ML-r2SCAN gives In2Ni2S (No. 164) a predicted bandgap of 0.00 eV. ML-r2SCAN+rVV10 with HSE06 band edges gives the RbDyS2 (0001) (R-3m)/MoO3 (100) (Pnma) interface, fit 2 (remark: 4f levels left out) a valence-band edge of the film above that of the substrate of 2.71 eV. ML-r2SCAN with HSE06 band edges predicts that the point defect Mg_Sn in CoMgP4Sn2 (No. 82) (Δμ at the growth limit of lowest defect ΔHf) (remark: further charges may be stable) has a formation energy ΔEf with the Fermi level at the center of the bandgap of 1.38 eV. an ML model of a dielectric-dependent hybrid + SOC predicts that the β-(Al0.375Ga0.625)2O3/β-(Al0.75Ga0.25)2O3 interface, strained to β-Ga2O3 (010) (remark: this method failed a lab check) has a valence-band edge of the first layer above that of the second layer of 0.15 eV. ML-r2SCAN predicts that Ba3Ga2N4 (No. 52) has a direction-averaged phonon thermal conductivity of the isotopically pure crystal at 300 K from the Boltzmann transport equation with r2SCAN of 1.89 W/(m K). ML-r2SCAN gives a (11-20)-oriented surface of B6CrHf2 (No. 191) a surface energy σ of 2.91 J/m². ML-r2SCAN+rVV10 with HSE06 band edges gives Rh(001) on LiYF4(112) (scheelite structure) an Ec − EF at the interface of 4.52 eV. an ML model of a learned potential gives amorphous Si80Al12Ti8 oxide a density of 2.24 g/cm³. ML-r2SCAN gives GdLiO4Si (No. 62) a hole eff. mass of 3.5 mₑ. ML-r2SCAN predicts that Ni3SiY (No. 99) has a bulk modulus B of 147 GPa. ML-r2SCAN gives CaMg11Pd (No. 12) a G of 21.4 GPa. ML-r2SCAN+rVV10 predicts that amorphous Sn58Zn26S16 oxide (remark: a learned potential made the glass) has a density of 5.73 g/cm³.